Estimates, from a fitted model

Table. ML-estimated highest phonon frequency [cm⁻¹].
AlNa3N2: 670
Pb0.4Sn0.4Ge0.016In0.184Te: 52
Ni2O4Ti: 740
Ba3Ga3.84Al0.16O9: 800
Tl2Si0.99Sn0.01F6 (Fm-3m): 710
In1.88Ga0.12O3: 670
DySi2Pd2: 430
PrFeSe3: 240
AgV2O5: 940
Rh0.25Ni0.75I3: 220
InK3P2: 290
AuAgC2: 1600
ZnPdO2: 620
Cu6Zn7MnEu3Se17: 250
Ti6TlPd4: 290
CdSi3Pd2: 400
AuLiCl4: 430
YCu3Ga4O12: 700
WCdBa2Se6: 290
S3Cl2: 520
CrSiSe3: 560
Ta0.08Nb0.92C0.969: 610
CsAsO2F2: 910
Ga3Dy5B: 410